ML estimates (not calculations):

an ML model of a learned potential predicts that amorphous Al2O3–Ga2O3–Sc2O3 (38 mol% Al2O3, 32 mol% Ga2O3, 30 mol% Sc2O3) has a density ρ of 3.68 g/cm³.
an ML model of a learned potential gives amorphous Si0.51Ti0.49O1.41N0.4 a density ρ of 3.24 g/cm³.
an ML model of a learned potential predicts that amorphous MgO–Al2O3–TiO2 (69 mol% MgO, 19 mol% Al2O3, 11.9 mol% TiO2) has a density ρ of 3.07 g/cm³.
an ML model of a learned potential predicts that amorphous Si0.66Mg0.34O1.03N0.42 has a density ρ of 2.69 g/cm³.
an ML model of a learned potential gives amorphous Si79Mg21 oxynitride with 34% N a density ρ of 2.66 g/cm³.
an ML model of a learned potential predicts that amorphous Ti46Si36Sc18 oxide has a density ρ of 3.33 g/cm³.
an ML model of a learned potential gives amorphous Si74Sr26 oxynitride with 38% N a density ρ of 3.20 g/cm³.
an ML model of a learned potential gives amorphous Ge41Se26S33 (at.%) a density ρ of 3.75 g/cm³.
an ML model of a learned potential predicts that amorphous Ga28Se11S61 has a density ρ of 3.07 g/cm³.
an ML model of a learned potential gives amorphous As25Si15Se30S30 a density ρ of 3.04 g/cm³.
an ML model of a learned potential predicts that amorphous Si0.69Y0.18Al0.13ON0.56 has a density ρ of 3.21 g/cm³.
an ML model of a learned potential predicts that amorphous Si48Al47Ti5 oxide has a density ρ of 2.49 g/cm³.
an ML model of a learned potential predicts that amorphous Si33Te67 has a density ρ of 4.24 g/cm³.
an ML model of a learned potential predicts that amorphous Sc2O3-Y2O3 (molar ratio 83:17) has a density ρ of 4.08 g/cm³.
an ML model of a learned potential predicts that amorphous Y57Si36Sc7 oxide has a density ρ of 4.20 g/cm³.
an ML model of a learned potential gives amorphous Ga15Si12S73 (at.%) a density ρ of 2.21 g/cm³.
an ML model of a learned potential gives amorphous Si7As12Se81 (at.%) a density ρ of 3.92 g/cm³.
an ML model of a learned potential predicts that amorphous Al2O3–SiO2–TiO2 (34.2 mol% Al2O3, 55 mol% SiO2, 10.7 mol% TiO2) has a density ρ of 2.57 g/cm³.
an ML model of a learned potential gives amorphous Si9As4Te72Se15 (at.%) a density ρ of 5.13 g/cm³.
an ML model of a learned potential gives amorphous Si9Sb8S83 (at.%) a density ρ of 2.27 g/cm³.
an ML model of a learned potential predicts that amorphous Si0.51Al0.49O1.01N0.5 has a density ρ of 2.79 g/cm³.
an ML model of a learned potential gives amorphous Si0.58Al0.42O1.15N0.43 a density ρ of 2.70 g/cm³.
an ML model of a learned potential predicts that amorphous Si55Rh45 oxynitride with 37% N has a density ρ of 3.64 g/cm³.
an ML model of a learned potential predicts that amorphous Si47Al46Ti7 oxide has a density ρ of 2.50 g/cm³.
an ML model of a learned potential predicts that amorphous Si44Ti33Y23 oxide has a density ρ of 3.54 g/cm³.
an ML model of a learned potential predicts that amorphous Si52Sc40Ti8 oxide has a density ρ of 2.84 g/cm³.
an ML model of a learned potential predicts that amorphous Ga9Si3As47Te4Se37 (at.%) has a density ρ of 4.45 g/cm³.
an ML model of a learned potential predicts that amorphous As26Sb34S40 (at.%) has a density ρ of 4.34 g/cm³.
an ML model of a learned potential gives amorphous Si64Sc32Al4 oxynitride with 23% N a density ρ of 2.90 g/cm³.
an ML model of a learned potential gives amorphous As35Ta18Se34Te13 a density ρ of 5.09 g/cm³.
an ML model of a learned potential gives amorphous SiO2–La2O3 (88.3 mol% SiO2, 11.7 mol% La2O3) a density ρ of 3.07 g/cm³.
an ML model of a learned potential gives amorphous Si0.8Y0.11Mg0.09O1.01N0.57 a density ρ of 2.97 g/cm³.